compound	symmetry	functional	result
Y4AmBr4O3	#160	ML-DFT (r2SCAN)	plasma energy 0.71 eV
Fm-3m Xe(100) on F-43m GaAs(111)A, fit 2	-	ML-r2SCAN+rVV10 with HSE06 band edges	band offset VBM(Xe) − VBM(GaAs) -3.53 eV